Estimates for ideal, clean interfaces

* rhombohedral CdCN2 (01-12) on an antiperovskite K3AuO (110) substrate: ML-r²SCAN+rVV10 work of separation per unit area 0.4 J/m^2
* body-centered tetragonal In (110) on a cubic Pd3Sn (111) substrate: ML-r²SCAN+rVV10 work of separation per unit area 2.3 J/m^2
* cubic AuZn (100) on a tetragonal Mo3B2 (100) substrate: ML-r²SCAN+rVV10 work of separation per unit area 3.9 J/m^2
* bcc Na (111) on a hexagonal NiSb (0001) substrate: ML-r²SCAN+rVV10 work of separation per unit area 1.4 J/m^2
* hexagonal Zr5Si3 (10-10) on a fluorite-type PrH2 (110) substrate: ML-r²SCAN+rVV10 work of separation per unit area 2.3 J/m^2
* P63/mmc NiSb(10-11) on P42/ncm AuBr(001): ML-r²SCAN+rVV10 (remark: this method failed a lab check: work of separation) work of separation per unit area 0.7 J/m^2
* fcc Au (100) on an orthorhombic SrSn (111) substrate: ML-r²SCAN+rVV10 work of separation per unit area 1.9 J/m^2
* film of Ta (110) on BN (110) (zinc blende type): ML-r²SCAN+rVV10 (remark: this method failed its lab check) interface separation energy 3 J/m^2